{"formula": "CsMnInTe3", "sg": "C2/c, No. 15", "case": "(110) slab, from the bulk band edges", "xc": "ML-HSE06", "valence band maximum below the vacuum level [eV]": 4.77}
{"formula": "β-Al1.5Ga0.5O3/β-Al1.25In0.25Ga0.5O3 on β-Al1.25Ga0.75O3(010)", "xc": "an ML model of a dielectric-dependent hybrid + spin-orbit coupling", "remark": "this method failed a lab check", "valence band lineup (β-Al1.5Ga0.5O3 measured from β-Al1.25In0.25Ga0.5O3) [eV]": -0.01}
{"formula": "β-Al0.5In0.25Ga1.25O3/β-Al0.5Ga1.5O3 on β-In0.25Ga1.75O3(001)", "xc": "an ML model of a dielectric-dependent hybrid + spin-orbit coupling", "remark": "this method failed a lab check", "valence band lineup (β-Al0.5In0.25Ga1.25O3 measured from β-Al0.5Ga1.5O3) [eV]": 0.02}
{"formula": "amorphous 67.5MgO–22.7Al2O3–9.8SiO2 (mol%)", "xc": "ML-r2SCAN", "remark": "a learned potential made the glass", "E_form [eV/atom]": -2.96}
{"formula": "amorphous Si40Al36Hf24 oxide", "xc": "ML-r²SCAN+rVV10", "remark": "a learned potential made the glass", "mass density (ρ) [g/cm3]": 4.32}
{"formula": "MgTe", "sg": "Pm-3n, No. 223", "case": "(111) slab", "xc": "ML-r²SCAN+rVV10", "valence band maximum below the vacuum level [eV]": 5.85}
{"formula": "Zr2Rh2Al", "sg": "Immm, No. 71", "xc": "ML-r2SCAN", "estimated Eg [eV]": 0.00}
{"formula": "NiGa2O4", "sg": "Imma", "case": "Gd on Ni's site", "xc": "ML-DD-RSH-CAM", "remark": "further charges may be stable; 4f levels left out", "ε(0/1-) − Ev [eV]": 4.99}
{"formula": "Sc2Ni2O7", "sg": "C2/m, No. 12", "xc": "ML-PBE0", "remark": "without LO-TO splitting", "ω_max(Γ) [cm-1]": 879}
{"formula": "Cs2Rb2Se", "sg": "P-42m, No. 111", "xc": "ML-r2SCAN", "room-temperature resistivity [μΩ-cm]": 17.1}
{"formula": "a-Si59H19C22 (2.078 g/cm3)", "xc": "ML-r²SCAN+rVV10", "remark": "a learned potential made the glass", "tensile modulus [GPa]": 97}
{"formula": "YbFeO3", "sg": "R3c, No. 161", "case": "300 K", "xc": "ML-r2SCAN", "kL (no isotope scattering) [W/(m K)]": 7.9}
{"formula": "LuPt2Zr3", "sg": "P6/mmm, No. 191", "case": "(11-20) slab", "xc": "ML-r²SCAN+rVV10", "work function Φ [eV]": 3.51}
{"formula": "Ba2TiS4", "sg": "P4_1, No. 76", "case": "neutral S vacancy (V_S), sulfur chemical potential at its upper limit", "xc": "ML-r2SCAN", "E_f [eV]": 3.76}
{"formula": "Mg3Ga3N5", "sg": "P2/m", "xc": "ML-GW (G0W0 from r²SCAN)", "estimated Eg [eV]": 2.58}
{"formula": "Zn4Be6Ge3Sn7N20", "sg": "P21", "xc": "ML-HSE06", "estimated Eg [eV]": 2.49}
{"formula": "CsNdP4O12", "sg": "P2_1/c, No. 14", "case": "P self-interstitial (P_i), in the growth regime where the defect forms most readily", "xc": "ML-r²SCAN with HSE06 band edges", "remark": "further charges may be stable", "formation energy ΔEf with the Fermi level at the center of the bandgap [eV]": 4.45}
{"formula": "LiLaW2O8", "sg": "P2/c, No. 13", "xc": "ML-r2SCAN", "electronic part of the relative permittivity at the r²SCAN level": 4.06}
{"formula": "Mg2Rh3Ge", "sg": "P6_3/mmc, No. 194", "xc": "ML-r2SCAN", "estimated Eg [eV]": 0.00}
{"formula": "ZrO2(NO2)", "sg": "R3m, No. 160", "xc": "ML-r²SCAN+rVV10", "mh* [mₑ]": 3.8}
{"formula": "KLa4Ta2AgO12", "sg": "C2/m, No. 12", "xc": "ML-r2SCAN", "remark": "without LO-TO splitting", "ω_max(Γ) [cm-1]": 796}
{"formula": "amorphous Al67Sb33 oxynitride with 28% N", "xc": "ML-HSE06", "remark": "a learned potential made the glass", "estimated band gap Eg including band-tail states [eV]": 3.17}
{"formula": "Ba8Ir2Au", "sg": "C2/m", "xc": "ML-r2SCAN", "ΔEf [eV/atom]": -0.25}
{"formula": "SrPd3Al2", "sg": "F-43m, No. 216", "xc": "ML-r2SCAN", "estimated Eg [eV]": 0.00}